Estimates for ideal, clean interfaces

Q: What does surrogate r2SCAN+rVV10 give for the Ta₅B₆(010)/LaGa₂(10-11) interface?
A: The work of separation is 2.9 J/m².

Q: What does surrogate r2SCAN+rVV10 give for the IrGe(001)/KYS₂(0001) interface (remark: this method failed a lab check: work of separation)?
A: The work of separation is 0.38 J/m².